Surrogate-model predictions

ML-hybrid DFT (HSE06) run on AlN, pair made of Sn substituting for Al and Fe substituting for Al (Sn_Al–Fe_Al) finished: association energy (> 0 is attractive) for EF at the CBM = -0.11 eV
ML-hybrid DFT (HSE06) run on rutile GeO₂ in P4₂/mnm, #136, pair made of Cr in an interstitial position and Ca substituting for Ge (Crᵢ–Ca_Ge) finished: association energy (> 0 is attractive) for Ca_Ge⁻ + Crᵢ³⁺ → (Ca_Ge-Crᵢ)²⁺ = 2.37 eV
ML-predicted hybrid DFT (HSE06) run on 4H-SiC, pair made of vanadium in an interstitial position and a missing Si atom finished: association energy (> 0 is attractive) for v_Si⁻ + vanadiumᵢ²⁺ → (v_Si-vanadiumᵢ)⁺ = 4.75 eV
surrogate hybrid DFT (HSE06) run on zircon-type HfSiO₄, pair made of Y substituting for Hf and Ba substituting for Hf (Y_Hf–Ba_Hf) finished: association energy (> 0 is attractive) for Ba_Hf⁺ + Y_Hf⁰ → (Ba_Hf-Y_Hf)⁺ = 0.28 eV